ML estimates for known or invented materials (not first-principles results):

LaInPO [R-3m], Mg on La's site, in the growth that favours it most by ML-r²SCAN with HSE06 band edges (remark: further charges may be stable) => defect formation energy at mid-gap 1.07 eV
Rb$_{2}$Bi$_{2}$Se$_{3}$O$_{9}$F$_{2}$ [Cm], N replacing O, at the defect's most favorable μ limit by ML-r²SCAN with HSE06 band edges (remark: further charges may be stable) => defect formation energy at mid-gap 3.30 eV
LuBiO3 [C2/c], interstitial C, in the growth that favours it most by ML-r²SCAN with HSE06 band edges (remark: further charges may be stable) => defect formation energy at mid-gap 3.46 eV
ruthenium monoaluminide [P2$_{1}$3], Ni replacing Al, at the defect's most favorable μ limit by ML-r²SCAN with HSE06 band edges (remark: further charges may be stable) => defect formation energy at mid-gap 1.51 eV
Ir$_{2}$La$_{2}$BaH$_{12}$Se [C2/m], Hf replacing La by an ML model of the study of a defect (r²SCAN, against HSE06's band edges) (remark: further charges may be stable) => defect formation energy at mid-gap under the most favorable growth conditions 1.73 eV
krieselite (Al$_{2}$GeO$_{4}$F$_{2}$), Ag replacing Al, at the defect's most favorable μ limit by ML-r²SCAN with HSE06 band edges (remark: further charges may be stable) => defect formation energy at mid-gap 3.49 eV
TaCsTeO$_{6}$ [Imma], interstitial H by an ML model of the study of a defect (r²SCAN, against HSE06's band edges) (remark: further charges may be stable) => defect formation energy at mid-gap under the most favorable growth conditions 0.31 eV
ZrBi$_{2}$O$_{5}$ [C2], interstitial H by an ML model of the study of a defect (r²SCAN+rVV10, against HSE06's band edges) (remark: further charges may be stable) => defect formation energy at mid-gap under the most favorable growth conditions 0.10 eV
monocalcium silicate [P-1], C replacing O, at the defect's most favorable μ limit by ML-r²SCAN with HSE06 band edges (remark: further charges may be stable) => defect formation energy at mid-gap 3.85 eV
zinc metatitanate [R3c], Ta replacing Ti by an ML model of the study of a defect (r²SCAN, against HSE06's band edges) (remark: further charges may be stable) => defect formation energy at mid-gap under the most favorable growth conditions -0.81 eV
Ba$_{3}$GaO$_{3}$As [P6$_{3}$/mmc], Cl replacing O, at the defect's most favorable μ limit by ML-r²SCAN with HSE06 band edges (remark: further charges may be stable) => defect formation energy at mid-gap 1.82 eV
In$_{10}$MgSe$_{10}$S$_{6}$ [P2/m], In vacancy defect, at the defect's most favorable μ limit by ML-r²SCAN with HSE06 band edges (remark: further charges may be stable) => defect formation energy at mid-gap 1.66 eV